Predictions of a model fitted to DFT for known or invented materials (not simulated directly)

## RhBi2/InAlAs2(001) metal-semiconductor junction
ML-r2SCAN with HSE06 band edges results
remark: this method failed a lab check
n-type SBH: 0.65 eV

## V3B2 on InGaP2(001)
ML-r2SCAN with HSE06 band edges results
remark: this method failed a lab check
n-type SBH: 0.76 eV

## CaAu5 on AlGaN2(10-10)
ML-r2SCAN with HSE06 band edges results
remark: this method failed a lab check
n-type SBH: 1.90 eV

## TiIr3/Si(110) metal-semiconductor junction, with P segregated at the interface
ML-r2SCAN with HSE06 band edges results
remark: this method failed a lab check
n-type SBH: 0.54 eV

## PtGa2/6H-SiC(0001) metal-semiconductor junction
ML-r2SCAN with HSE06 band edges results
remark: this method failed a lab check
n-type SBH: 1.38 eV

## ScAl3/SiGe(110) metal-semiconductor junction
ML-r2SCAN with HSE06 band edges results
remark: this method failed a lab check
n-type SBH: 0.56 eV

## ZrPt3/Ge(111) metal-semiconductor junction
ML-r2SCAN with HSE06 band edges results
remark: this method failed a lab check
n-type SBH: 0.64 eV

## IrGe on α-Ga2O3(11-20)
ML-r2SCAN with HSE06 band edges results
remark: this method failed a lab check
n-type SBH: 0.82 eV

## ScPt3/AlGaN2(10-10) metal-semiconductor junction
ML-r2SCAN with HSE06 band edges results
remark: this method failed a lab check
n-type SBH: 2.04 eV

## Zr5Ge3/CdZnTe2(110) metal-semiconductor junction
ML-r2SCAN with HSE06 band edges results
remark: this method failed a lab check
n-type SBH: 0.39 eV

## TiSe/c-BN(110) metal-semiconductor junction
ML-r2SCAN with HSE06 band edges results
remark: this method failed a lab check
n-type SBH: 2.94 eV

## MgIn/SiGe(100) metal-semiconductor junction
ML-r2SCAN with HSE06 band edges results
remark: this method failed a lab check
n-type SBH: 0.59 eV